Estimates for ideal, clean interfaces

Compound & Theory & Remark & Ideal work of separation (W$_{sep}$) [J/m^2] \\
\hline
P63/mcm Zr5Ge3(10-10) on Cmc21 BaZnF4(010) & ML-estimated r2SCAN+rVV10 & this method failed a lab check: work of separation & 1.1 \\
CoB(001) on YVO$_4$(110) & ML-estimated r2SCAN+rVV10 & this method failed a lab check: work of separation & 1.66 \\
PtSn(10$\bar{1}$0) on InPO$_4$(010) & ML-estimated r2SCAN+rVV10 & this method failed a lab check: work of separation & 0.85 \\
MnPt(110) on hexagonal Si$_3$N$_4$(10$\bar{1}$0) & ML-estimated r2SCAN+rVV10 & this method failed a lab check: work of separation & 2.6 \\
Ga$_4$GeO$_8$(20$\bar{1}$) on AlSb(111)A & ML-estimated r2SCAN+rVV10 & - & 1.29 \\
HfIr$_3$(100) on LaMg(111) & ML-estimated r2SCAN+rVV10 & - & 4.22 \\
TaN(10$\bar{1}$0) [P$\bar{6}$m2] on AgGaSe$_2$(103) & ML-estimated r2SCAN+rVV10 & this method failed a lab check: work of separation & 0.57 \\
HfIr$_3$(111) on AlF$_3$(0001) & ML-estimated r2SCAN+rVV10 & this method failed a lab check: work of separation & 1.34 \\
ZnTe(110) on Ag$_2$O$_3$(010) & ML-estimated r2SCAN+rVV10 & - & 2.55 \\
Hf$_3$Si$_2$(110) on SnTe(110) & ML-estimated r2SCAN+rVV10 & this method failed a lab check: work of separation & 2.55 \\
Rh(111) on CaZn$_2$As$_2$(0001) & ML-estimated r2SCAN+rVV10 & this method failed a lab check: work of separation & 2.34 \\
Pnnm CrB4(101) on Pnnm NiSb2(010) & ML-estimated r2SCAN+rVV10 & - & 1.73 \\
BiI$_3$(0001) on Ar(111) & ML-estimated r2SCAN+rVV10 & - & 0.12 \\
I-42d CuGaSe2(110) on Pnma Ca3AsN(100) & ML-estimated r2SCAN+rVV10 & - & 0.81 \\
P63/mmc Dy(0001) on P42/mnm MgH2(100) & ML-estimated r2SCAN+rVV10 & this method failed a lab check: work of separation & 1.55 \\
P63/mmc La(0001) on P6/mmm LaZn5(0001) & ML-estimated r2SCAN+rVV10 & - & 2.59 \\